According to ML-r²SCAN with HSE06's shift, a-Hf₀.₇Mg₀.₃O₀.₈₃₂N₀.₅₇₈ (remark: a learned potential made the glass; this method failed a lab check) has an estimated Tauc gap of 3.52 eV. According to ML-DFT (r2SCAN), InAlP₂(110) with a NbGe₂ overlayer has an energy per unit interface area of 1.10 J/m².